crystal  symmetry  system  method  remark  result
amorphous Sr<sub>0.52</sub>Mg<sub>0.19</sub>Si<sub>0.17</sub>Ba<sub>0.12</sub>O<sub>0.91</sub>N<sub>0.173</sub>  -  -  ML-r2SCAN+rVV10  a learned potential made the glass  formation energy per atom -2.71 eV per atom
Br<sub>4</sub>Ce<sub>4</sub>IN<sub>2</sub>  C2/m, #12  -  ML-HSE06  -  predicted band gap 0.22 eV
amorphous 84TeO<sub>2</sub>–16TiO<sub>2</sub> (mol%)  -  -  ML-r2SCAN  a learned potential made the glass  dielectric constant κ (static) 24.3
HInO<sub>4</sub>Te  P-1, #2  H self-interstitial (H<sub>i</sub>)  ML-HSE06  further charges may be stable  (0/1-) CTL above the VBM 3.41 eV
Mg2Zn5SiB2  P4/mbm  Zn migration by the interstitial mechanism, path: the easiest  ML-r2SCAN on a learned potential's paths  -  activation energy for migration 0.09 eV
CaO<sub>8</sub>Po<sub>2</sub>Sr<sub>3</sub>  I4/mmm, #139  -  ML-r2SCAN  -  electron band mass 0.35 mₑ
O<sub>2</sub>SrTi  R-3c, #167  -  ML-r2SCAN+U  -  bulk elastic modulus 121 GPa
AsO<sub>8</sub>RbS<sub>2</sub>  R-3, #148  -  ML-r2SCAN  -  electron band mass 2.74 mₑ
P6322 Ni3N(10-11) on Fm-3m LiCl(100), fit 2  -  -  ML-r2SCAN+rVV10  this method failed a lab check  work of separation 0.74 J/m2
Pd3Bi2Se2  I213  (310) surface  ML-r2SCAN  -  surface energy 0.60 J/m2
AsCdLaO  P4/nmm, #129  -  ML-r2SCAN  -  m<sub>h</sub> 0.44 mₑ
Al<sub>2</sub>Au<sub>4</sub>Cu (21-34)  R-3m, #166  -  ML-r2SCAN  -  work function Φ 4.71 eV
Co<sub>3</sub>In<sub>3</sub>Ni<sub>3</sub>Si<sub>5</sub>Ti<sub>18</sub>  R3m, #160  -  ML-r2SCAN  -  bulk elastic modulus 141 GPa
Ag<sub>2</sub>Ca<sub>5</sub>La<sub>2</sub>S<sub>5</sub>Se<sub>4</sub>  Pm, #6  -  ML-r2SCAN  -  m<sub>h</sub> 0.80 mₑ
CaCu2S2  P-3m1  interstitial H, in the growth that favours it most  ML-r2SCAN with HSE06 band edges  further charges may be stable  energy of defect formation with the Fermi level at the gap centre 2.14 eV
MgNiO<sub>2</sub>  P4/mmm, #123  -  ML-HSE06  -  ε<sub>∞</sub> 3.97
amorphous SiO<sub>2</sub>/HfO<sub>2</sub> with a dipole layer of Th oxide (10.9×10¹⁴ cations/cm²)  -  -  ML-r2SCAN  a learned potential made the glass; this method failed a lab check; the HfO2 is largely crystalline  change in threshold voltage -0.413 V
Co<sub>4</sub>CuNiS<sub>8</sub>  F-43m, #216  -  ML-r2SCAN  -  modulus of rigidity 50 GPa
cubic GaN(110) on top of Bi<sub>2</sub>TeO<sub>6</sub>(010), coincidence cell 2  -  -  ML-r2SCAN+rVV10  this method failed a lab check  work of separation 2.34 J/m2
SrSi2O5  Pnma  Cl on O's site, in the growth that favours it most  ML-r2SCAN with HSE06 band edges  further charges may be stable  energy of defect formation with the Fermi level at the gap centre 1.09 eV
amorphous Sn49Al32Zn19 oxide  -  -  ML-r2SCAN  a learned potential made the glass  dielectric constant κ (static) 12.8
F<sub>6</sub>HoLa  P-4c2, #116  -  ML-r2SCAN  without LO-TO splitting  top zone-centre optical mode 479 cm^-1
GaAs<sub>1−x</sub>Sb<sub>x</sub> (x = 0.875)/Cd<sub>x</sub>Mg<sub>1−x</sub>Se (x = 0.0625) interface, strained to InP (001)  -  -  ML-HSE06 with spin–orbit coupling  this method failed a lab check  valence band offset (GaAs<sub>0.125</sub>Sb<sub>0.875</sub> relative to Cd<sub>0.0625</sub>Mg<sub>0.9375</sub>Se) 2.45 eV
BiP<sub>5</sub>  P-1, #2  -  ML-HSE06  -  predicted band gap 0.16 eV